Estimates, from a fitted model

# ML-estimated enthalpy of formation from the elements [eV/atom]; ML-estimated bulk modulus [GPa]; ML-estimated Debye temperature [K]; ML-estimated highest optical mode frequency [cm⁻¹]
InLi5O4 -2.0 86 596 616
N2STi2 -1.6 181 610 647
AlCrS3 -1.1 53 360 471
Gd2Sn2S7 (Fd-3m) -1.4 74 295 355
GaLuS3 -1.6 52 256 392
CdCl4Cu3Se2 -0.70 36.3 191 273
Sr5Mo2O9 -2.8 135 448 681
ClGaO -1.9 31.6 280 770
CoBr3 -0.59 14.9 147 276
Ga4O4Si -1.9 84 408 844
CrLi2O8SrTe -2.1 59 395 912
AgCl6GdRb2 -2.1 25.4 170 278
Ga2Li7 -0.19 24.4 320 401
SiV -0.52 176 651 493
In7Rh3 -0.41 106 271 218
K2PbCl6 -1.5 13.5 152 293
Br2O3 (I4/mmm) -0.04 17.3 191 776
CuY2 (I4/mmm) -0.18 53 227 159
YRu -0.36 118 284 199
CrSb2O6 -1.8 161 519 793
CCuHo2O6 -2.7 134 397 1429
Fe5Ga3 -0.15 129 361 288
Ta4C2.412O0.268 -0.76 299 430 702
CrH2O4 -1.3 21.0 302 2422